* amorphous Nb25Sb7Te58Se10: ML-r2SCAN+rVV10 (remark: a learned potential made the glass) density 5.61 g/cm³
* amorphous In67Zr17Ga16 oxide: ML-r2SCAN+rVV10 (remark: a learned potential made the glass) density 6.37 g/cm³
* amorphous In₀.₇₆Nb₀.₁₂La₀.₁₂Ox: ML-r2SCAN+rVV10 (remark: a learned potential made the glass) density 6.54 g/cm³
* amorphous In₀.₄₉Al₀.₂₃Zn₀.₂Ga₀.₀₈O₁.₄: ML-r2SCAN+rVV10 (remark: a learned potential made the glass) density 5.74 g/cm³
* amorphous In₀.₇₅Na₀.₁₁Ba₀.₀₉P₀.₀₅O₁.₄: ML-r2SCAN+rVV10 (remark: a learned potential made the glass) density 6.16 g/cm³
* amorphous Fe₀.₆₆Nb₀.₁₈W₀.₁₆: ML-DFT (r2SCAN) (remark: a learned potential made the glass) density 10.15 g/cm³
* amorphous Co67Mo11Fe17B5: ML-DFT (r2SCAN) (remark: a learned potential made the glass) density 8.78 g/cm³
* amorphous Ga54Si26Zn15Al5 oxide: ML-r2SCAN+rVV10 (remark: a learned potential made the glass) density 4.22 g/cm³